Estimates, from a fitted model

Columns: ML-estimated formation enthalpy [eV per atom]; ML-estimated melting temperature T_m [K]; ML-estimated tensile modulus [GPa]; ML-estimated thermal conductivity [W/(m K)]
LuS2 (lutetium sulfide) -1.87 1794 120 2.8
RbCeF4 (rubidium cerium fluoride) -3.97 1308 64 1.8
Cs3Rb(MoO4)2 -2.24 1149 28 1.1
Ce2AlN3 -1.77 2188 200 3.9
KSm2MnO7 (potassium samarium manganese oxide) -2.65 1445 100 1.7
cesium lithium lanthanum bromide (space group Fm-3m) -2.18 967 21 0.48
BaNaGaF6 (barium sodium gallium fluoride) -3.43 1140 61 2.1
TbOF -4.21 2425 180 5.0